# Learned estimates of DFT results for possibly hypothetical materials (not calculations)

formula & space group & system & functional & remark & result \\
\hline
tetragonal La$_{2}$MgVN (lanthanum magnesium vanadium nitride) & P4/mmm, no. 123 & (100) slab & ML-r²SCAN & - & work function Φ 2.67 eV \\
orthorhombic Sr$_{2}$ZrO$_{6}$ (strontium zirconium oxide) & Imm2, no. 44 & - & ML-r²SCAN & - & E$_{form}$ -2.59 eV/atom \\
C24H37AuCl4O10 & P-1 & - & ML-r²SCAN+rVV10 & - & average electron effective mass 7.4 mₑ \\
monoclinic Al$_{2}$Ge$_{2}$O$_{7}$ & C2/m, no. 12 & - & ML-r²SCAN & without LO-TO splitting & maximum zone-center phonon frequency (no LO-TO splitting) 1052 cm^-1 \\
Ba2ZnMoO6 & P21/c & - & ML-r²SCAN+U & - & K$_{0}$ 133 GPa \\
triclinic CsK$_{3}$Na$_{2}$NpNi$_{3}$O$_{11}$ & P$\bar{1}$, no. 2 & temp. 300 K & ML-r²SCAN & - & lattice thermal conductivity κ$_{l}$ in the absence of isotopic disorder 1.39 W/m-K \\
Ag4HgSi2S7 & Cc & neutral Ag vacancy, Ag-rich & ML-r²SCAN+rVV10 & - & E$_{f}$ 0.71 eV \\
triclinic CaZnZr$_{3}$O$_{8}$ (calcium zinc zirconium oxide) & P$\bar{1}$, no. 2 & - & ML-r²SCAN & - & ε$_{inf}$ 4.13 \\